Approximate values from a learned model for materials that may not exist (not simulated directly).

[an ML model of a dielectric-dependent hybrid with spin–orbit coupling] β-Al₁.₂₅Ga₀.₇₅O₃/β-In₀.₂₅Ga₁.₇₅O₃ (substrate: β-Al₀.₅In₀.₂₅Ga₁.₂₅O₃(2̄01)) (remark: this method failed a lab check): Ev(β-Al₁.₂₅Ga₀.₇₅O₃) - Ev(β-In₀.₂₅Ga₁.₇₅O₃) = -0.4 eV
[an ML model of a dielectric-dependent hybrid with spin–orbit coupling] KTaO₃/Sr₀.₅Pb₀.₅SnO₃ (substrate: NdGaO₃(001)) (remark: this method failed a lab check): Ev(KTaO₃) - Ev(Sr₀.₅Pb₀.₅SnO₃) = -0.9 eV
[an ML model of a dielectric-dependent hybrid with spin–orbit coupling] K0.5Ag0.5TaO3/LaScO3 on SrTiO3(001) (remark: this method failed a lab check): Ev(K₀.₅Ag₀.₅TaO₃) - Ev(LaScO₃) = 0.2 eV
[an ML model of a dielectric-dependent hybrid with spin–orbit coupling] β-AlIn₀.₅Ga₀.₅O₃/β-AlGaO₃ (substrate: β-Al₀.₇₅In₀.₅Ga₀.₇₅O₃(010)) (remark: this method failed a lab check): Ev(β-AlIn₀.₅Ga₀.₅O₃) - Ev(β-AlGaO₃) = -0.1 eV
[an ML model of a dielectric-dependent hybrid with spin–orbit coupling] CaSnO₃/SrSnO₃ (substrate: SrTiO₃(001)) (remark: this method failed a lab check): Ev(CaSnO₃) - Ev(SrSnO₃) = 0.0 eV
[an ML model of a dielectric-dependent hybrid with spin–orbit coupling] BiScO₃/CaSnO₃ (substrate: GdScO₃(001)) (remark: this method failed a lab check): Ev(BiScO₃) - Ev(CaSnO₃) = 1.6 eV
[an ML model of a dielectric-dependent hybrid with spin–orbit coupling] KNbO₃/AgSbO₃ (substrate: LaAlO₃(001)) (remark: this method failed a lab check): Ev(KNbO₃) - Ev(AgSbO₃) = -0.7 eV
[an ML model of a dielectric-dependent hybrid with spin–orbit coupling] β-Al₀.₂₅In₀.₂₅Ga₁.₅O₃/β-Al₁.₅Ga₀.₅O₃ (substrate: β-Al₀.₂₅In₀.₂₅Ga₁.₅O₃(2̄01)) (remark: this method failed a lab check): Ev(β-Al₀.₂₅In₀.₂₅Ga₁.₅O₃) - Ev(β-Al₁.₅Ga₀.₅O₃) = 0.4 eV
[an ML model of a dielectric-dependent hybrid with spin–orbit coupling] SrZrO3/La0.5Y0.5LuO3 on Ba0.5Pb0.5Hf0.75Ge0.25O3(001) (remark: this method failed a lab check): Ev(SrZrO₃) - Ev(La₀.₅Y₀.₅LuO₃) = -1.0 eV
[an ML model of a dielectric-dependent hybrid with spin–orbit coupling] β-Al₁.₂₅In₀.₂₅Ga₀.₅O₃/β-Al₁.₂₅In₀.₅Ga₀.₂₅O₃ (substrate: β-Al₁.₅In₀.₂₅Ga₀.₂₅O₃(2̄01)) (remark: this method failed a lab check): Ev(β-Al₁.₂₅In₀.₂₅Ga₀.₅O₃) - Ev(β-Al₁.₂₅In₀.₅Ga₀.₂₅O₃) = -0.3 eV
[an ML model of a dielectric-dependent hybrid with spin–orbit coupling] β-Al₁.₂₅Ga₀.₇₅O₃/β-Al₁.₅In₀.₂₅Ga₀.₂₅O₃ (substrate: β-AlGaO₃(010)) (remark: this method failed a lab check): Ev(β-Al₁.₂₅Ga₀.₇₅O₃) - Ev(β-Al₁.₅In₀.₂₅Ga₀.₂₅O₃) = 0.1 eV
[an ML model of a dielectric-dependent hybrid with spin–orbit coupling] NaNbO₃/LaGaO₃ (substrate: LaGaO₃(001)) (remark: this method failed a lab check): Ev(NaNbO₃) - Ev(LaGaO₃) = 0.0 eV
[an ML model of a dielectric-dependent hybrid with spin–orbit coupling] K₀.₅Ag₀.₅SbO₃/LaAl₀.₅Sc₀.₅O₃ (substrate: KTa₀.₅Sb₀.₅O₃(001)) (remark: this method failed a lab check): Ev(K₀.₅Ag₀.₅SbO₃) - Ev(LaAl₀.₅Sc₀.₅O₃) = 0.5 eV
[an ML model of a dielectric-dependent hybrid with spin–orbit coupling] β-Al₁.₅Ga₀.₅O₃/β-Al₀.₇₅Ga₁.₂₅O₃ (substrate: β-Al₀.₇₅In₀.₅Ga₀.₇₅O₃(010)) (remark: this method failed a lab check): Ev(β-Al₁.₅Ga₀.₅O₃) - Ev(β-Al₀.₇₅Ga₁.₂₅O₃) = -0.2 eV
[an ML model of a dielectric-dependent hybrid with spin–orbit coupling] PbSnO3/BiLaO3 on PbHf0.75Sn0.25O3(001) (remark: this method failed a lab check): Ev(PbSnO₃) - Ev(BiLaO₃) = -0.2 eV
[an ML model of a dielectric-dependent hybrid with spin–orbit coupling] SrTiO₃/LaAl₀.₅Sc₀.₅O₃ (substrate: SrTiO₃(001)) (remark: this method failed a lab check): Ev(SrTiO₃) - Ev(LaAl₀.₅Sc₀.₅O₃) = 0.4 eV
[an ML model of a dielectric-dependent hybrid with spin–orbit coupling] PbHfO₃/SrSnO₃ (substrate: NdGaO₃(001)) (remark: this method failed a lab check): Ev(PbHfO₃) - Ev(SrSnO₃) = 1.7 eV
[an ML model of a dielectric-dependent hybrid with spin–orbit coupling] LaScO₃/BaTiO₃ (substrate: K₀.₅Na₀.₅Ta₀.₅Nb₀.₅O₃(001)) (remark: this method failed a lab check): Ev(LaScO₃) - Ev(BaTiO₃) = -0.2 eV
[an ML model of a dielectric-dependent hybrid with spin–orbit coupling] PbTiO3/Ca0.5Pb0.5SnO3 on KNbO3(001) (remark: this method failed a lab check): Ev(PbTiO₃) - Ev(Ca₀.₅Pb₀.₅SnO₃) = 0.4 eV
[an ML model of a dielectric-dependent hybrid with spin–orbit coupling] KTa₀.₇₅Nb₀.₂₅O₃/Ba₀.₅Ca₀.₅SnO₃ (substrate: LaScO₃(001)) (remark: this method failed a lab check): Ev(KTa₀.₇₅Nb₀.₂₅O₃) - Ev(Ba₀.₅Ca₀.₅SnO₃) = 0.6 eV
[an ML model of a dielectric-dependent hybrid with spin–orbit coupling] β-AlIn0.25Ga0.75O3/β-AlIn0.5Ga0.5O3 on β-Ga2O3(−201) (remark: this method failed a lab check): Ev(β-AlIn₀.₂₅Ga₀.₇₅O₃) - Ev(β-AlIn₀.₅Ga₀.₅O₃) = -0.3 eV
[an ML model of a dielectric-dependent hybrid with spin–orbit coupling] β-AlGaO3/β-Al0.5In0.5GaO3 on β-Ga2O3(−201) (remark: this method failed a lab check): Ev(β-AlGaO₃) - Ev(β-Al₀.₅In₀.₅GaO₃) = -0.6 eV
[an ML model of a dielectric-dependent hybrid with spin–orbit coupling] β-AlGaO₃/β-Al₁.₅In₀.₅O₃ (substrate: β-Al₀.₅Ga₁.₅O₃(001)) (remark: this method failed a lab check): Ev(β-AlGaO₃) - Ev(β-Al₁.₅In₀.₅O₃) = 0.1 eV
[an ML model of a dielectric-dependent hybrid with spin–orbit coupling] La₀.₅Y₀.₅Al₀.₇₅Sc₀.₂₅O₃/KTa₀.₅Nb₀.₅O₃ (substrate: SrTiO₃(001)) (remark: this method failed a lab check): Ev(La₀.₅Y₀.₅Al₀.₇₅Sc₀.₂₅O₃) - Ev(KTa₀.₅Nb₀.₅O₃) = -0.1 eV